# Neural-network predictions for known or invented materials

With ML-r2SCAN meta-GGA, we obtain for CrInSbPb2O10 (P42nm) an ε(0) of 19.
Calculations on Nb4Fe3Ni2O16 (P1) with ML-PBEsol+U yield an ε(0) of 26.
Calculations on Y3AgSiS7 (P63) with ML-r2SCAN meta-GGA yield an ε(0) of 16.
With ML-r2SCAN meta-GGA, we obtain for ordered Al0.5In0.125Ga0.375N (P63mc) an ε(0) of 9.
Calculations on CaCeN2 (R-3m) with ML-r2SCAN meta-GGA yield an ε(0) of 46.
With ML-r2SCAN+U and HSE06, we obtain for Mn3PbNiO6 (R-3c) an ε(0) of 26.
With ML-r2SCANh, we obtain for Pb2TmSbO6 (C2/c) an ε(0) of 47.
Calculations on ZnThO3 (R-3) with ML-r2SCAN meta-GGA yield an ε(0) of 24.